Estimates, from a fitted model

For each compound: ML-estimated formation enthalpy [eV atom⁻¹]; ML-estimated atomic volume [Å³]
CdThO3 -2.93 14.8
CaU0.9Mo0.1O4 -3.38 13.8
Sb5Sc3U -0.90 24
orthorhombic Ni2O7U2 (Imma) -2.68 12.2
SrUH2O5 -2.58 13.0
K4Np2S7 -1.63 28
UCu2 0.00 16.8
NdPaS4 -2.03 22
Th5Al3 -0.36 28
UCr6P6 -0.66 13.8
NpH4 -0.39 9.7
orthorhombic UCoSe3 (Pnma) -1.05 21
AmF3 -4.10 13.2
ThGa2Pt -0.92 19.8
PaCu2Br9 -1.02 30
LaPu3Ru2 -0.26 23
Th5Si3 -0.72 26
cubic KPaS3 (Pm-3m) -1.80 27
cubic NpAg3 (Pm-3m) -0.07 20
triclinic Na6U2W4O21 (P-1) -2.51 14.5
tetragonal UFe5Ir (P4/mmm) -0.15 13.9
Pu3Al -0.36 24
copper uranate -2.48 13.0
Y2.88Th0.12Fe5O12 -2.60 11.9